Values estimated by a neural network for real and hypothetical materials:

Q: What does ML-hybrid DFT (HSE06) give for amorphous Ga0.08Ge0.39Se0.53 (remark: a learned potential made the glass)?
A: The estimated band gap Eg excluding band-tail states is 1.98 eV.

Q: What does ML-DFT (r2SCAN) give for Hf5Si3 on Si(111), with segregated H?
A: The interface energy E_int is 0.88 J m-2.

Task: estimate the ML-r2SCAN+rVV10 with HSE06 band edges result for the cubic SrN2O6(111)/tetragonal SnO2(110) interface.
Answer: valence band offset ΔEv (positive if lower in SnO2) -1.18 eV

Task: estimate the ML-r2SCAN+rVV10 result for the (105) orthorhombic Ca3Pt2Al9 surface [Immm].
Answer: surface energy σ 1.29 J m-2

Q: What does ML-hybrid DFT (HSE06) give for the (311) surface of ZnIn2O4 [Fd-3m] (from the bulk band edges)?
A: The ionisation energy is 7.33 eV.

Q: What does ML-HSE06 with spin–orbit coupling give for the In0.1875Ga0.8125As0.3125Sb0.6875/In0.75Al0.25As0.875Sb0.125 heterojunction on InP(001) (remark: this method failed a lab check)?
A: The valence band offset ΔEv (positive if lower in In0.75Al0.25As0.875Sb0.125) is 0.53 eV.

Task: estimate the ML-r2SCAN+rVV10 result for a neutral S vacancy in Ba5S4 [I4/m] (S-rich).
Answer: defect formation enthalpy ΔHf 5.28 eV

Q: What does ML-r2SCAN+rVV10 with HSE06 band edges give for I-42d CuGaTe2(103) on P42/mnm NiF2(110)?
A: The valence band offset ΔEv (positive if lower in NiF2) is 3.52 eV.

Q: What does ML-r2SCAN+rVV10 give for amorphous Si–C–N (25 at.% Si, 47 at.% C and 28 at.% N, mass density 2.482 g cm⁻³) (remark: a learned potential made the glass)?
A: The formation energy per atom (E_form) is -0.11 eV per atom.

Task: estimate the ML-DFT (r2SCAN) result for SO2F2 [R-3m].
Answer: formation energy -1.55 eV per atom

Q: What does ML-DFT (r2SCAN) give for orthorhombic Bi7Te11 [Pnma]?
A: The formation energy is -0.21 eV per atom.

Q: What does ML-r2SCAN+rVV10 with HSE06 band edges give for Pt(001) on KTaO3(110) (cubic perovskite structure)?
A: The electron barrier height is 0.33 eV.

Task: estimate the ML-DFT (r2SCAN) result for the (10-12) hexagonal Ca7MgZn8S2O22 surface [P6_3] (from the bulk band edges).
Answer: ionisation energy 5.46 eV

Q: What does ML-hybrid DFT (HSE06) give for amorphous Si86Al14 oxynitride with 19% N (remark: a learned potential made the glass)?
A: The estimated band gap including tail states is 5.09 eV.

Task: estimate the ML-r2SCAN+rVV10 with HSE06 band edges result for a vacant Rh site (Vac_Rh) in rhombohedral RhGeSe3 [R-3] (remark: further charges may be stable).
Answer: E(0/-1) - E_VBM 0.39 eV

Task: estimate the ML-r2SCAN on a learned potential's paths result for As vacancy (Vac_As) diffusion in cubic zinc arsenide [Ia-3] (ion charge: -3, path: the easiest).
Answer: migration barrier Em 1.06 eV

Q: What does ML-DFT (r2SCAN) give for the (100) monoclinic C20H14OS surface [P2_1/m] (from the bulk band edges)?
A: The ionisation energy is 4.66 eV.

Task: estimate the ML-DFT (r2SCAN) result for the (010) orthorhombic ordered BeSn0.5Ge0.5N2 surface [Pmn2_1] (from the bulk band edges).
Answer: ionisation energy 5.97 eV

Q: What does ML-DFT (r2SCAN) give for orthorhombic BaCu2SnTe4 [Amm2]?
A: The formation energy is -0.61 eV per atom.

Q: What does ML-r2SCAN+rVV10 give for a dilute Ag impurity in rhombohedral bismuth [R-3m]?
A: The enthalpy of dissolution of the solute from its elemental form is 1.09 eV.

Task: estimate the ML-r2SCAN+rVV10 result for the (101) monoclinic ZnBeO2 surface [P2_1].
Answer: surface energy σ 1.35 J m-2

Q: What does an ML model of a learned potential give for amorphous As41Sb8S51?
A: The dens. is 3.39 g cm⁻³.

Task: estimate the ML-DFT (r2SCAN) result for amorphous Al0.56Mg0.44O1.28 (remark: a learned potential made the glass).
Answer: static dielectric constant 8.9

Q: What does ML-DD-RSH-CAM give for a substitutional S impurity at the O site (S_O) in orthorhombic vanadium pentoxide [Pmmn] (remark: further charges may be stable)?
A: The E(+1/0) - E_VBM is 3.00 eV.

Q: What does an ML model of a learned potential give for amorphous germanium aluminum scandium oxynitride (Al/(Ge+Al+Sc) = 0.34, Sc/(Ge+Al+Sc) = 0.03, N/(N+O) = 0.37)?
A: The dens. is 3.71 g cm⁻³.

Task: estimate the ML-hybrid DFT (HSE06) result for the (201) orthorhombic Ga4Sb2O9 surface [Pbam] (from the bulk band edges).
Answer: ionisation energy 7.16 eV

Q: What does ML-r2SCAN+rVV10 give for a neutral vacant O site (Vac_O) in monoclinic Rb4IrO4 [C2/m] (at the O-rich extreme)?
A: The defect formation enthalpy ΔHf is 3.39 eV.

Task: estimate the ML-DFT (r2SCAN) result for rhombohedral ordered LuInTe1.5Se0.5 [R3m].
Answer: electron effective mass 0.58 m_0

Task: estimate the ML-DFT (r2SCAN) result for Cd3La on amorphous ZrO2 (remark: a learned potential made the glass; this method failed a lab check).
Answer: effective work function 3.59 eV

Q: What does ML-hybrid DFT (HSE06) give for tetragonal KNa2AsO4 [I-42m]?
A: The estimated E_gap is 5.48 eV.

Task: estimate the ML-r2SCAN+rVV10 result for monoclinic SiSe3 [Pc].
Answer: formation energy -0.34 eV per atom

Task: estimate the ML-r2SCAN+rVV10 result for the (10-11) rhombohedral Sn5Te6 surface [R-3m].
Answer: surface energy σ 0.38 J m-2